{"compound": "CeHICl", "space_group": "R3m, rhombohedral", "method": "ML-r2SCAN+rVV10", "electron band mass [m_0]": 28}
{"compound": "CsAgBe2F6", "space_group": "C2/c", "method": "ML-r²SCAN", "electron band mass [m_0]": 0.7}
{"compound": "CsSeH (cesium hydroselenide)", "space_group": "P2_1/m, monoclinic", "method": "ML-r2SCAN+rVV10", "electron band mass [m_0]": 0.4}
{"compound": "K2CuHCl6", "space_group": "P2_1/c, monoclinic", "method": "ML-r2SCAN+rVV10", "electron band mass [m_0]": 3}
{"compound": "C10H8O6Zn", "space_group": "C2/c, monoclinic", "method": "ML-r2SCAN+rVV10", "electron band mass [m_0]": 5}
{"compound": "Na2RuI2Cl4", "space_group": "Fmmm, orthorhombic", "method": "ML-r2SCAN+rVV10", "electron band mass [m_0]": 7}
{"compound": "Rb4Ba3Lu2Sb5P", "space_group": "P2_1, monoclinic", "method": "ML-r2SCAN+rVV10", "electron band mass [m_0]": 1.3}
{"compound": "NiS2O5", "space_group": "C2/c, monoclinic", "method": "ML-r2SCAN+U+rVV10", "electron band mass [m_0]": 8}
{"compound": "Ti3Tl4CoF17", "space_group": "C2/c, monoclinic", "method": "ML-r2SCAN+U", "electron band mass [m_0]": 27}
{"compound": "Cs4InSn2Bi", "space_group": "C2/c", "method": "ML-r²SCAN", "electron band mass [m_0]": 0.6}
{"compound": "TiFeSi2O7", "space_group": "C2", "method": "ML-r2SCAN+U", "electron band mass [m_0]": 16}
{"compound": "C3H5NO2SZn", "space_group": "P2_12_12_1, orthorhombic", "method": "ML-r²SCAN", "electron band mass [m_0]": 3}
{"compound": "Sr3Al2S6", "space_group": "C2/c, monoclinic", "method": "ML-r2SCAN+rVV10", "electron band mass [m_0]": 1.1}
{"compound": "K2PbNpS4", "space_group": "P2/m, monoclinic", "method": "ML-r2SCAN+rVV10", "electron band mass [m_0]": 9}
{"compound": "Ba3Ga2WO9", "space_group": "P-3m1, trigonal", "method": "ML-r²SCAN", "electron band mass [m_0]": 1.7}
{"compound": "Fe2ZrBr6Cl2", "space_group": "P-3, trigonal", "method": "ML-r2SCAN+U+rVV10", "electron band mass [m_0]": 7}
{"compound": "Ca6Ce4ZrSnN12", "space_group": "C2/m, monoclinic", "method": "ML-r²SCAN", "electron band mass [m_0]": 12}
{"compound": "Ba9As4S15", "space_group": "R3m, rhombohedral", "method": "ML-r2SCAN+rVV10", "electron band mass [m_0]": 1.3}
{"compound": "NaCaBr3", "space_group": "R-3, rhombohedral", "method": "ML-r2SCAN+rVV10", "electron band mass [m_0]": 0.4}
{"compound": "KOsBeH7", "space_group": "Cc", "method": "ML-r²SCAN", "electron band mass [m_0]": 1.5}
{"compound": "NaSbTi2O6", "space_group": "C2/c", "method": "ML-r2SCAN+U", "electron band mass [m_0]": 4}
{"compound": "Li2ScHfN3", "space_group": "P2_1/m, monoclinic", "method": "ML-r²SCAN", "electron band mass [m_0]": 0.5}
{"compound": "(N2H5)4(P4O12)", "space_group": "P-1, triclinic", "method": "ML-r2SCAN+rVV10", "electron band mass [m_0]": 0.6}
{"compound": "SrZn2As2", "space_group": "P-3m1, trigonal", "method": "ML-r²SCAN", "electron band mass [m_0]": 0.17}